Estimates from a network trained on simulations for known or invented materials (not simulated directly):

crystal & space group & case & method & remark & result \\
\hline
Nb1 P2 Zr1 & No. 57 & - & ML-DFT-r2SCAN & - & heat of formation -1.2 eV atom⁻¹ \\
a-S39Ge37Se24 & - & - & ML-r2SCAN+rVV10 & a learned potential made the glass & modulus of elasticity in tension 20 GPa \\
CuSe2Cl bilayer & - & - & ML-r2SCAN+rVV10 & this method failed a lab check & separation work 0.28 J m⁻² \\
Hf3 O8 Ti1 & No. 2 & point defect Nb_Hf & ML-DFT-HSE06 & further charges may be stable & (+/0) level relative to the valence band maximum 3.6 eV \\
Ba2 Ca1 O6 Se1 & No. 10 & - & ML-DFT-r2SCAN & without LO-TO splitting & top zone-centre optical mode 740 1/cm \\
Tc in Al at 500 K & - & - & ML-DFT-r2SCAN & - & grain-boundary segregation free energy ΔG_seg -0.3 eV \\
a-Te74As18Se8 & - & - & ML-r2SCAN+rVV10 & a learned potential made the glass & formation energy E_f 0.1 eV atom⁻¹ \\
Co1 Cr1 O12 V4 & No. 1 & - & ML-r2SCAN+U & - & bulk modulus B0 70 GPa \\
Al1 Fe4 Ta1 Te5 & No. 176 & - & ML-DFT-r2SCAN & - & shear modulus 18 GPa \\
amorphous Al47B38Ti15 oxide & - & - & ML-r2SCAN+rVV10 & a learned potential made the glass & mass per unit volume 2.8 g/cm^3 \\
a-Se76Ge18Si6 & - & - & ML-r2SCAN+D3 & a learned potential made the glass & energy of formation -0.2 eV atom⁻¹ \\
SiGe/a-Be0.7Ti0.3O1.11N0.12 interface & - & - & ML-r2SCAN with hybrid band edges & a learned potential made the glass; this method failed a lab check & band offset CBM(Be0.7Ti0.3O1.11N0.12) − CBM(SiGe) 1.1 eV \\
Br2 H2 Hg1 Pb1 S2 & No. 42 & - & ML-r2SCAN+rVV10 & - & valence-band hole effective mass 0.9 mₑ \\
C14H13N3OS & No. 2 & - & ML-r2SCAN+rVV10 & - & bulk modulus B0 13 GPa \\
amorphous Te85Pb15 oxide & - & - & ML-r2SCAN+rVV10 & a learned potential made the glass & formation energy E_f -1.1 eV atom⁻¹ \\
F2 O10 Pd3 Rh3 & No. 2 & - & ML-r2SCAN+U & - & unscreened plasma frequency 1.0 eV \\
cubic GaP(110) with a Ruddlesden-Popper Ba2ZrS4(001) overlayer & - & - & ML-r2SCAN+rVV10 & this method failed a lab check & interface separation energy 0.5 J m⁻² \\
Ca3Ir on an a-Al2O3 substrate & - & - & ML-DFT-r2SCAN & a learned potential made the glass & unrelaxed W_sep 2.4 J m⁻² \\
Hg4 Mg2 Na1 S3 Se2 & No. 164 & - & ML-r2SCAN+rVV10 & - & shear modulus 15 GPa \\
I-42d AgAlSe2(101) on Immm RbO(011) & - & - & ML-r2SCAN+rVV10 & this method failed a lab check & interface separation energy 0.3 J m⁻² \\
tetragonal CuInS2(103) on top of α-CdP2(100) & - & - & ML-r2SCAN+rVV10 with HSE06 band edges & - & band offset VBM(CuInS2) − VBM(CdP2) 0.1 eV \\
half-Heusler GdNiSb & - & neutral point defect V_Gd, Gd-rich conditions & ML-r2SCAN+rVV10 & - & ΔEf 3.9 eV \\
a-Sc0.85La0.15O0.83N0.45 & - & - & ML-DFT-r2SCAN & a learned potential made the glass & static dielectric constant 25 \\
amorphous Hf77Ga13Te10 oxide & - & - & ML-r2SCAN+rVV10 & a learned potential made the glass & mass per unit volume 8.5 g/cm^3 \\
P1 Se1 Si1 & No. 14 & - & ML-r2SCAN+rVV10 & - & shear modulus 17 GPa \\
Ba1 O8 P2 W1 & No. 12 & - & ML-DFT-r2SCAN & - & shear modulus 34 GPa \\
magnesium metastannate (MgSnO3) & No. 148 & point defect Al_Sn & an ML model of the study of a defect (r2SCAN, against HSE06's band edges, with one trapped carrier's self-interaction removed) & further charges may be stable & defect formation energy at mid-gap under the most favorable growth conditions 1.4 eV \\
TiSi2-type RuAl2(111) on top of cubic CsPbCl3(100) & - & - & ML-r2SCAN+rVV10 with HSE06 band edges & - & band offset VBM(RuAl2) − VBM(CsPbCl3) 1.3 eV \\
Fr1 Na1 S1 & No. 129 & point defect Sm_Fr & ML-DFT-HSE06 & further charges may be stable; 4f levels left out & (+/0) level relative to the valence band maximum 3.0 eV \\
Pt2 Y3 & No. 164 & - & ML-DFT-r2SCAN & - & resistivity ρ at 300 K 35 μΩ cm \\
N1 Ni1 Te1 & No. 71 & neutral point defect V_Ni, Ni-rich conditions & ML-DFT-r2SCAN & - & ΔEf 1.0 eV \\
Co5 Nb1 Ti4 & No. 123 & - & ML-r2SCAN, quasi-harmonic to first order & - & αV/3 at 300 K (r2SCAN) 7 ×10⁻⁶ K⁻¹ \\